A fitted model's guesses

Au4VFe5 (P4/mmm) by ML-r²SCAN -> formation energy 0.06 eV/atom
amorphous P61Li29Al10 oxide by ML-r²SCAN (remark: a learned potential made the glass) -> static dielectric constant 5.31
I4/mmm BaO2(001) on Pm-3m Ca3BiN(110) by ML-r2SCAN+rVV10 (remark: this method failed a lab check) -> work of separation 0.81 J/m²
HoPdZr(10-11) surface (P-62m) by ML-r²SCAN -> work function 3.31 eV
La2Ag6Al9 (P6/mmm) by ML-r²SCAN -> plasma frequency 3.99 eV
TlK3O2 (P-4m2) by ML-r²SCAN -> electron effective mass 0.87 m_e
NpTiO3 (Pnma), single Np ↔ Ti site swap, charge: 0 by ML-r2SCAN+U -> energy to exchange two nearby atoms 2.67 eV
ZrMn4Al (F-43m) by ML-r²SCAN -> bulk modulus 77 GPa
amorphous Si0.88Sr0.12Ox by ML-r²SCAN (remark: a learned potential made the glass) -> formation energy -2.96 eV/atom
LuZr3As (Pm-3m) by ML-r²SCAN -> plasma frequency 3.89 eV
GaO (I4/mmm), neutral O vacancy, O-rich by ML-r²SCAN -> formation energy 4.86 eV
amorphous lead-germanium-sulfur (20 at.% Pb, 40 at.% Ge and 40 at.% S) by ML-r2SCAN+rVV10 (remark: a learned potential made the glass) -> Young's modulus 35.2 GPa